Surrogate-model predictions

{"compound": "zircon-type HfSiO4", "system": "defect pair of Cl incorporated on the O sublattice and Cd incorporated on the Hf sublattice (Cl_O–Cd_Hf)", "method": "ML-estimated HSE06", "binding energy (positive if they attract) (Fermi level at mid-gap) [eV]": 1.56}
{"compound": "o-HfO2", "space_group": "Pca21", "system": "defect pair of a Hf vacancy and W incorporated on the Hf sublattice (V_Hf–W_Hf)", "method": "estimated HSE06", "binding energy (positive if they attract) (between neutral defects) [eV]": 4.12}
{"compound": "rhombohedral perovskite LaAlO3", "system": "defect pair of Y incorporated on the Al sublattice and Mg incorporated on the La sublattice (Y_Al–Mg_La)", "method": "ML-HSE06", "binding energy (positive if they attract) (between neutral defects) [eV]": 0.67}
{"compound": "wurtzite GaN", "space_group": "P63mc", "system": "defect pair of the C interstitial and As incorporated on the N sublattice (C_i–As_N)", "method": "ML-predicted HSE06", "binding energy (positive if they attract) (Fermi level at the conduction band's bottom) [eV]": 0.3}
{"compound": "anatase (TiO2)", "system": "defect pair of Nb incorporated on the Ti sublattice and B incorporated on the Ti sublattice (Nb_Ti–B_Ti)", "method": "ML-HSE06", "binding energy (positive if they attract) (Fermi level at the host's own trapped hole's level) [eV]": 0.14}
{"compound": "sphalerite (ZnS)", "system": "defect pair of Ga incorporated on the Zn sublattice and Al incorporated on the Zn sublattice (Ga_Zn–Al_Zn)", "method": "ML-HSE06", "binding energy (positive if they attract) (Al_Zn(+1) + Ga_Zn(-1) → Al_Zn–Ga_Zn(0)) [eV]": 0.59}
{"compound": "4H-SiC", "system": "defect pair of the H interstitial and Ge incorporated on the Si sublattice (H_i–Ge_Si)", "method": "surrogate HSE06", "binding energy (positive if they attract) (Ge_Si(0) + H_i(+1) → Ge_Si–H_i(+1)) [eV]": 0.14}
{"compound": "w-AlN", "system": "defect pair of the Ni interstitial and In incorporated on the Al sublattice (Ni_i–In_Al)", "method": "ML-predicted HSE06", "binding energy (positive if they attract) (In_Al(0) + Ni_i(-1) → In_Al–Ni_i(-1)) [eV]": 0.35}
{"compound": "ceria (CeO2)", "system": "defect pair of N incorporated on the O sublattice and Hf incorporated on the Ce sublattice (N_O–Hf_Ce)", "method": "ML-HSE06", "binding energy (positive if they attract) (Hf_Ce(0) + N_O(-1) → Hf_Ce–N_O(-1)) [eV]": 0.25}
{"compound": "alpha-Al2O3", "space_group": "R-3c", "system": "Fe on Al's site next to Zn on Al's site", "method": "surrogate HSE06", "binding energy (positive if they attract) (Fe_Al(-1) + Zn_Al(-1) → Fe_Al–Zn_Al(-2)) [eV]": -0.4}
{"compound": "hexagonal La2O3", "space_group": "P-3m1", "system": "defect pair of F incorporated on the O sublattice and C incorporated on the O sublattice (F_O–C_O)", "method": "ML-HSE06", "binding energy (positive if they attract) (Fermi level at the conduction band's bottom) [eV]": 0.15}
{"compound": "sinoite (Si2N2O)", "system": "defect pair of Sn incorporated on the Si sublattice and As incorporated on the O sublattice (Sn_Si–As_O)", "method": "ML-predicted HSE06", "binding energy (positive if they attract) (As_O(+2) + Sn_Si(0) + h⁺ → As_O–Sn_Si(+3)) [eV]": 1.3}